Machine-learning estimates for known or invented materials (not simulated directly):

Calculations on Fm-3m LiCl(100) on Pna21 ZnGeN2(100), fit 2 with ML-r2SCAN+rVV10 with HSE06 band edges yield a valence offset (film less substrate) of -1.94 eV.
With ML-r2SCAN+rVV10 with HSE06 band edges, we obtain for the tetragonal PdSe(001)/tetragonal MgH₂(100) heterointerface, lattice match 2 a valence offset (film less substrate) of 2.03 eV.
With ML-r2SCAN+rVV10 with HSE06 band edges, we obtain for the tetragonal InGaP₂(001) [zincblende (100)]/cubic PbTiO₃(100) heterointerface a valence offset (film less substrate) of 1.38 eV.
With ML-r2SCAN+rVV10 with HSE06 band edges, we obtain for the tetragonal Bi₂O₂Te(103)/cubic Ge(110) heterointerface, lattice match 2 a valence offset (film less substrate) of -0.55 eV.
With ML-r2SCAN+rVV10 with HSE06 band edges, we obtain for the anti-bixbyite Mg₃P₂(100)/tetragonal GeO₂(100) heterointerface a valence offset (film less substrate) of 3.01 eV.
Calculations on the rhombohedral RbNdS₂(0001)/Ruddlesden-Popper Ba₂ZrS₄(001) heterointerface with ML-r2SCAN+rVV10 with HSE06 band edges (remark: 4f levels left out) yield a valence offset (film less substrate) of 1.41 eV.
Calculations on the hexagonal CdSe(0001)A/cubic BeSe(110) heterointerface with ML-r2SCAN+rVV10 with HSE06 band edges yield a valence offset (film less substrate) of 0.28 eV.
With ML-r2SCAN+rVV10 with HSE06 band edges, we obtain for the sulvanite-type Cu₃VSe₄(110)/monoclinic Ba₃As₁₄(010) heterointerface a valence offset (film less substrate) of 0.27 eV.
With ML-r2SCAN+rVV10 with HSE06 band edges, we obtain for the tetragonal AlInAs₂(001) [zincblende (100)]/orthorhombic RuSb₂(101) heterointerface a valence offset (film less substrate) of -0.47 eV.
With ML-r2SCAN+rVV10 with HSE06 band edges, we obtain for the monoclinic Ba₂Bi₂O₅(100)/cubic GeTe(110) heterointerface a valence offset (film less substrate) of -2.35 eV.
With ML-r2SCAN+rVV10 with HSE06 band edges, we obtain for I-42m Cu2CdSnTe4(101) on P4/nmm SnO(001) a valence offset (film less substrate) of -0.15 eV.
Calculations on the rhombohedral BaSiF₆(11-20)/chalcopyrite AgAlTe₂(110) heterointerface with ML-r2SCAN+rVV10 with HSE06 band edges yield a valence offset (film less substrate) of -5.65 eV.
Calculations on F-43m BP(110) on C2/m Gd3BiO3(001) with ML-r2SCAN+rVV10 with HSE06 band edges (remark: 4f levels left out) yield a valence offset (film less substrate) of -1.44 eV.
Calculations on the rhombohedral Sb₂Te₂Se(0001)/SrHfN₂(001) [P4/nmm] heterointerface with ML-r2SCAN+rVV10 with HSE06 band edges yield a valence offset (film less substrate) of -0.15 eV.
With ML-r2SCAN+rVV10 with HSE06 band edges, we obtain for the spinel Co₃O₄(100)/cubic TiNiSn(100) heterointerface a valence offset (film less substrate) of -1.40 eV.
With ML-r2SCAN+rVV10 with HSE06 band edges, we obtain for the tetragonal SmSF(001)/rhombohedral AlF₃(01-12) heterointerface (remark: 4f levels left out) a valence offset (film less substrate) of 4.82 eV.